Surrogate-model predictions

surrogate HSE06 gives the Ni–B complex (Ni_{i}–B_{Si}) in sinoite (disilicon dinitride oxide) a pair binding energy for Fermi level at the valence band maximum (> 0 is attractive) of 1.06 eV.

ML-estimated HSE06 gives the Sn–Cd complex (Sn_{Al}–Cd_{Al}) in aluminum nitride a pair binding energy for Cd_{Al}[-] + Sn_{Al}[-] → (Cd_{Al}–Sn_{Al})[2-] (> 0 is attractive) of -0.27 eV.

surrogate HSE06 predicts that N on O's site next to W on Cu's site in Cu2O (Pn-3m) has a pair binding energy for neutral defects (> 0 is attractive) of 1.99 eV.

ML-HSE06 predicts that the In–Zr complex (In_{i}–Zr_{In}) in bixbyite indium oxide has a pair binding energy for Zr_{In}[+] + In_{i}[+] → (Zr_{In}–In_{i})[2+] (> 0 is attractive) of -0.18 eV.

surrogate HSE06 predicts that the N–Cd complex (N_{i}–Cd_{Ga}) in gallium phosphide has a pair binding energy for Cd_{Ga}[-] + N_{i}[+] → (Cd_{Ga}–N_{i})[0] (> 0 is attractive) of 0.7 eV.

estimated HSE06 gives a vanadium interstitial defect neighboring a C-on-Al substitution in corundum (alumina) a pair binding energy for Fermi level in the middle of the gap (> 0 is attractive) of 2.4 eV.

surrogate HSE06 gives Mg on Si's site next to Sb on C's site in 4H-SiC (P63mc) a pair binding energy for Fermi level in the middle of the gap (> 0 is attractive) of 1.28 eV.

estimated HSE06 gives the P–Mn complex (P_{Si}–Mn_{Si}) in hafnium silicate (I4_1/amd) a pair binding energy for Mn_{Si}[0] + P_{Si}[+] → (Mn_{Si}–P_{Si})[+] (> 0 is attractive) of 0.07 eV.

estimated HSE06 predicts that the Be–F complex (Be_{i}–F_{As}) in gallium arsenide has a pair binding energy for Fermi level at the conduction band minimum (> 0 is attractive) of 2.03 eV.

ML-predicted HSE06 predicts that the Mn–P complex (Mn_{i}–P_{Si}) in zincblende Si0.5Ge0.5 (ordered arrangement of the alloy atoms) has a pair binding energy for neutral defects (> 0 is attractive) of 0.4 eV.

surrogate HSE06 predicts that the Sr–P complex (Sr_{Si}–P_{Si}) in β-silicon nitride (P6_3/m) has a pair binding energy for P_{Si}[+] + Sr_{Si}[-] → (P_{Si}–Sr_{Si})[0] (> 0 is attractive) of 1.34 eV.

surrogate HSE06 predicts that the Cl–vacancy complex (Cl_{i}–v_{As}) in c-boron arsenide has a pair binding energy for neutral defects (> 0 is attractive) of 3.67 eV.

ML-estimated HSE06 gives the H–Te complex (H_{i}–Te_{N}) in gallium nitride a pair binding energy for neutral defects (> 0 is attractive) of 1.75 eV.

ML-estimated HSE06 predicts that the Na–W complex (Na_{i}–W_{Ga}) in monoclinic gallium oxide has a pair binding energy for W_{Ga}[2+] + Na_{i}[+] → (W_{Ga}–Na_{i})[3+] (> 0 is attractive) of -0.69 eV.

surrogate HSE06 predicts that the N–Mn complex (N_{i}–Mn_{i}) in silicon has a pair binding energy for Fermi level at the conduction band minimum (> 0 is attractive) of 2.19 eV.

ML-predicted HSE06 predicts that the F–Ba complex (F_{O}–Ba_{Hf}) in ordered Hf0.5Zr0.5O2 (Pc) (ordered arrangement of the alloy atoms) has a pair binding energy for Ba_{Hf}[+] + F_{O}[+] → (Ba_{Hf}–F_{O})[2+] (> 0 is attractive) of 0.43 eV.

ML-estimated HSE06 predicts that the Co–vacancy complex (Co_{i}–v_{O}) in hafnium oxide (Pca2_1) has a pair binding energy for v_{O}[2-] + Co_{i}[-] → (v_{O}–Co_{i})[3-] (> 0 is attractive) of 1.34 eV.

ML-HSE06 predicts that Sr on Zr's site next to interstitial O in monoclinic ZrO2 (P21/c) has a pair binding energy for Sr_{Zr}[0] + O_{i}[0] → (Sr_{Zr}–O_{i})[0] (> 0 is attractive) of 1.5 eV.

ML-estimated HSE06 predicts that the H–Be complex (H_{i}–Be_{Ti}) in anatase titanium dioxide has a pair binding energy for Be_{Ti}[+] + H_{i}[+] → (Be_{Ti}–H_{i})[2+] (> 0 is attractive) of 0.48 eV.

ML-HSE06 predicts that Br on O's site next to Y on Ge's site in rutile GeO2 (P42/mnm) has a pair binding energy for Br_{O}[+] + Y_{Ge}[+] → (Br_{O}–Y_{Ge})[2+] (> 0 is attractive) of 0.84 eV.

ML-estimated HSE06 gives the H–vacancy complex (H_{i}–v_{Si}) in alpha-quartz silica (P3_221) a pair binding energy for v_{Si}[2-] + H_{i}[+] → (v_{Si}–H_{i})[-] (> 0 is attractive) of 4.68 eV.

surrogate HSE06 gives the Nb–N complex (Nb_{Sn}–N_{O}) in alpha-tin monoxide a pair binding energy for N_{O}[-] + Nb_{Sn}[+] → (N_{O}–Nb_{Sn})[0] (> 0 is attractive) of 0.45 eV.

surrogate HSE06 gives the Fe–Si complex (Fe_{i}–Si_{Zn}) in IGZO (P2/m) (ordered arrangement of the alloy atoms) a pair binding energy for Si_{Zn}[2+] + Fe_{i}[0] → (Si_{Zn}–Fe_{i})[2+] (> 0 is attractive) of 0.14 eV.

ML-HSE06 gives the Mg–Ga complex (Mg_{Zr}–Ga_{Si}) in zirconium silicate (I4_1/amd) a pair binding energy for Fermi level in the middle of the gap (> 0 is attractive) of -0.68 eV.

estimated HSE06 predicts that the Ca–Ba complex (Ca_{Zn}–Ba_{Zn}) in zinc selenide has a pair binding energy for Fermi level at the conduction band minimum (> 0 is attractive) of -0.01 eV.

estimated HSE06 predicts that Na on Ca's site next to interstitial C in CaF2 (Fm-3m) has a pair binding energy for neutral defects (> 0 is attractive) of 4.53 eV.

ML-HSE06 gives Te on As's site next to interstitial N in zinc-blende AlAs (F-43m) a pair binding energy for Fermi level at the valence band maximum (> 0 is attractive) of -0.36 eV.

ML-HSE06 predicts that the F–Na complex (F_{i}–Na_{In}) in CuAu-type In0.5Ga0.5As (ordered arrangement of the alloy atoms) has a pair binding energy for Na_{In}[-] + F_{i}[+] → (Na_{In}–F_{i})[0] (> 0 is attractive) of 1.04 eV.

estimated HSE06 gives the Ti–Lu complex (Ti_{La}–Lu_{La}) in rhombohedral perovskite lanthanum aluminate a pair binding energy for neutral defects (> 0 is attractive) of 0.03 eV.

estimated HSE06 gives the Fe–Si complex (Fe_{i}–Si_{In}) in indium phosphide a pair binding energy for Si_{In}[+] + Fe_{i}[0] → (Si_{In}–Fe_{i})[+] (> 0 is attractive) of 0.11 eV.

surrogate HSE06 gives the Fe–Cu complex (Fe_{i}–Cu_{Zn}) in zinc oxide a pair binding energy for Cu_{Zn}[0] + Fe_{i}[0] → (Cu_{Zn}–Fe_{i})[0] (> 0 is attractive) of 1.11 eV.